Machine-learning estimates, not calculations

ML-estimated HSE gives the (Lu_{Ga}–F_{i}) defect complex in GaN (remark: shallow levels aren't counted) a transition level above valence band (+1/0) of 0.58 eV.
ML-estimated HSE predicts that the (Re_{Si}–Re_{Si}) defect complex in β-Si3N4 (P63/m) has a binding energy (positive if they attract) (Fermi level at mid-gap) of 1.07 eV.
ML-estimated HSE gives Mo on Ga's site next to interstitial Co in zinc-blende GaSb (F-43m) a binding energy (positive if they attract) (Mo_Ga(-1) + Co_i(+1) → Mo_Ga–Co_i(0)) of 0.54 eV.
ML-predicted HSE predicts that the (P_{As}–Be_{i}) defect complex in GaAs has a binding energy (positive if they attract) (Fermi level at the valence band's top) of 0.01 eV.
estimated HSE gives Ga on O's site next to In on Si's site in Si2N2O (Cmc21) (remark: shallow levels aren't counted) a transition level above valence band (+1/0) of 2.17 eV.
estimated r²SCAN gives Li migration by the vacancy mechanism in Ru (P63/mmc) (hcp, on Ru's site, paired with a vacancy of Ru) a migration barrier of 1.9 eV.
ML-predicted HSE gives the (Nb_{Ca}–Y_{Ca}) defect complex in cubic CaF2 a binding energy (positive if they attract) (Nb_Ca(0) + Y_Ca(+1) → Nb_Ca–Y_Ca(+1)) of 0.25 eV.
estimated HSE predicts that Lu on Ga's site next to a vacancy of Ga in β-Ga2O3 (C2/m) has a binding energy (positive if they attract) (Lu_Ga(0) + v_Ga(-1) → Lu_Ga–v_Ga(-1)) of 0.38 eV.